Neural-network predictions for materials that may not exist.

crystal, space group, theory, result
Ag6AuIn, P4/mmm, ML-r²SCAN, width of the hyperbolic region 0.000 eV
Mg₅Cu₇Pd₃Pt, Pm, ML-r²SCAN, transport spin polarization 16 %
Cr₂MgSbO₈, Cmmm, ML-r2SCAN+U, predicted band gap with SOC 0.01 eV
SmRhGa4, Cmcm, ML-r²SCAN, calculated density 8.18 g cm⁻³